Predictions of a model fitted to DFT for real and hypothetical materials (not calculations):

Calculations on lead in iridium at 600 K with ML-r2SCAN meta-GGA yield a free energy of solute segregation to grain boundaries of -1.31 eV. Calculations on a (0 0 1) slab of ZnPt2O3 in I-4m2 with ML-r2SCAN meta-GGA yield an ionization energy of 4.94 eV. Calculations on the monolayer SnSe/Ir(111) interface with ML-r2SCAN+rVV10 yield a work of separation without relaxation of 1.81 J/m2. Calculations on amorphous P0.36Ti0.34La0.3O2.03 with ML-r2SCAN+rVV10 (remark: a learned potential made the glass) yield an E_form of -3.21 eV/atom. Calculations on ZnAsB5O10 in Ibam with ML-r2SCAN meta-GGA yield a mh* of 5.1 m_e. Calculations on Pd6SnTeS in I4mm with ML-r2SCAN meta-GGA yield an estimated bandgap of 0.00 eV. Calculations on amorphous Hf0.7Pr0.3O1.85 on 4H-SiC with ML-r2SCAN with hybrid band edges (remark: a learned potential made the glass; this method failed a lab check; 4f levels left out) yield an electron tunneling barrier of 0.63 eV. Calculations on interstitial sodium in sodium hexafluoroarsenate(V) in R-3 (in the growth that favours it most) with ML-r2SCAN with HSE06 band edges (remark: further charges may be stable) yield a defect formation energy at mid-gap of -0.30 eV. With ML-r2SCAN meta-GGA, we obtain for amorphous HfO2 with a crystalline VN metal gate (remark: a learned potential made the glass) an ideal work of separation with unrelaxed surfaces of 1.80 J/m2. With ML-r2SCAN meta-GGA, we obtain for a neutral vacant zinc site in Ag3Zn in Cmce (Zn-rich) an energy of formation of 0.86 eV. With ML-r2SCAN meta-GGA, we obtain for a (0 0 1) slab of Sr3Ge2B6O16 in P-1 (from the bulk band edges) an ionization energy of 6.91 eV. Calculations on cadmium-site vanadium in MgCd3O4 in P-43m with ML-DD-RSH-CAM (remark: further charges may be stable) yield a (0/+1) defect level above the top of the valence band of 2.79 eV. With ML-r2SCAN meta-GGA, we obtain for Y2ScCo2BIrRu in P1 an estimated bandgap of 0.00 eV. Calculations on a (0001) slab of Ca2MgZnAs2Se in R3m with ML-r2SCAN meta-GGA yield an ionization energy of 4.53 eV. Calculations on distrontium divanadate in P-1 with ML-HSE06 hybrid DFT yield a static dielectric constant κ of 10.7. Calculations on amorphous La52Si40Al8 oxynitride with 31% N with an ML model of a learned potential yield a mass per unit volume of 4.94 g/cc. With ML-r2SCAN+rVV10, we obtain for CaMoS4 in Cmm2 (remark: without LO-TO splitting) a top zone-centre optical mode of 511 1/cm. With ML-r2SCAN+rVV10 with HSE06 band edges, we obtain for a hexagonal Ti2AlC(0001)/hexagonal CdS(11-20) stack (remark: this method failed a lab check) a Schottky barrier to the conduction band of -0.08 eV. With ML-r2SCAN meta-GGA, we obtain for CaPd2Ag3 in P6/mmm an estimated bandgap of 0.00 eV. Calculations on Mn4Tl3As4 in I4/mmm with ML-r2SCAN meta-GGA yield a shear modulus of 13.1 GPa. With ML-r2SCAN meta-GGA, we obtain for a (1 1 1) slab of Zr2Rh6H in Fm-3m a surface energy γ of 2.19 J/m2. Calculations on a (0001) slab of InHf4N3 in P6_3/mmc with ML-RPBE yield a DFT-RPBE OH adsorption energy of -2.26 eV. With ML-r2SCAN meta-GGA, we obtain for the Sn–Ir antisite pair in Ir4Sn7Ge in P-43m (charge: 0) a site-exchange energy for two neighboring atoms of 2.20 eV. With ML-r2SCAN+rVV10 with HSE06 band edges, we obtain for the monolayer MoSe2/Pt3Sn(111) interface (remark: this method failed a lab check) a Schottky barrier to the conduction band of 0.82 eV.